Estimates from a network trained on simulations for known or invented materials (not first-principles results).

Calculations on interstitial H in AgHg2BSe4 (space group Pmn21) with ML-HSE06 (remark: further charges may be stable) yield a transition level above valence band (+1/0) of 1.0 eV.

Calculations on Cs4BaCa3Sb3AsO12 (space group P3) with ML-G0W0 with spin-orbit coupling yield an estimated band gap of 5.0 eV.